Estimated by a model fitted to DFT

| compound | functional | remark | work of separation [J/m2] |
|---|---|---|---|
| bcc W(111) grown on Cr2O3(0001) | ML-predicted r²SCAN+rVV10 | this method failed a lab check: work of separation | 3.3 |
| Hf(10-10) grown on 6H SiC(10-10) | ML-predicted r²SCAN+rVV10 | this method failed a lab check: work of separation | 5.3 |
| BeS(110) grown on MgF2(100) | ML-predicted r²SCAN+rVV10 | - | 0.4 |
| Mo(100) grown on MgB4(001) | ML-predicted r²SCAN+rVV10 | this method failed a lab check: work of separation | 4.2 |